Estimated by a model fitted to DFT

{"formula": "m-HfO2", "case": "Cu_i–V_O complex", "xc": "ML-predicted HSE06", "remark": "shallow levels aren't counted", "(4+/3+) transition level above the valence band [eV]": 1.53}